{"compound": "P4/nmm PrSF(001) on P4/nmm ThOTe(001)", "method": "ML-r2SCAN+rVV10", "remark": "this method failed a lab check", "interface separation energy [J/m2]": 0.49}
{"compound": "orthorhombic PdGe(011)/L12 VIr₃(111)", "method": "ML-r2SCAN+rVV10", "remark": "this method failed a lab check", "interface separation energy [J/m2]": 3.16}
{"compound": "Fm-3m HfO2(111) on Cmcm Al2TiO5(011)", "method": "ML-r2SCAN+rVV10", "remark": "this method failed a lab check", "interface separation energy [J/m2]": 1.52}
{"compound": "monoclinic Sc₂Si₂O₇(110)/scheelite-type CaZnF₄(112)", "method": "ML-r2SCAN+rVV10", "remark": "this method failed a lab check", "interface separation energy [J/m2]": 1.45}